Neural-network predictions (not simulated directly)

Calculations on NiGa on Ge(110) with ML-DFT-r2SCAN yield an interface energy of 0.81 J/m².
With ML-DFT-r2SCAN, we obtain for the Pt3Sn/CdZnTe2(001) contact an interface energy of 0.67 J/m².
With ML-DFT-r2SCAN, we obtain for the Ru2P/H-terminated diamond(111) contact an interface energy of 0.44 J/m².
Calculations on the CuAl2/In2AsP(001) contact with ML-DFT-r2SCAN yield an interface energy of 0.69 J/m².
With ML-DFT-r2SCAN, we obtain for ZrIr3 on InP(001) an interface energy of 0.22 J/m².
Calculations on YPt3 on InGaAs2(001) with ML-DFT-r2SCAN yield an interface energy of 0.31 J/m².
With ML-DFT-r2SCAN, we obtain for the RuO2/Si(100) contact, with Zr segregated at the interface an interface energy of -3.92 J/m².
With ML-DFT-r2SCAN, we obtain for the Zr2Ga/AlN(10-10) contact an interface energy of 1.52 J/m².
Calculations on the HfZn2/AlN(000-1) contact with ML-DFT-r2SCAN yield an interface energy of 1.30 J/m².
With ML-DFT-r2SCAN, we obtain for the RhSi/SiGe(110) contact an interface energy of 1.21 J/m².
Calculations on the ScIr/AlGaN2(000-1) contact with ML-DFT-r2SCAN yield an interface energy of 1.25 J/m².
With ML-DFT-r2SCAN, we obtain for the PdSn4/Si(100) contact, with Al segregated at the interface an interface energy of 0.66 J/m².
Calculations on the ScB2/AlGaN2(10-10) contact with ML-DFT-r2SCAN yield an interface energy of 1.05 J/m².
Calculations on the Ti3Au/Ga2AsSb(001) contact with ML-DFT-r2SCAN yield an interface energy of 0.09 J/m².
With ML-DFT-r2SCAN, we obtain for the Mo3Si/InAlP2(110) contact an interface energy of 1.42 J/m².
Calculations on the InBi/diamond(110) contact with ML-DFT-r2SCAN yield an interface energy of 4.34 J/m².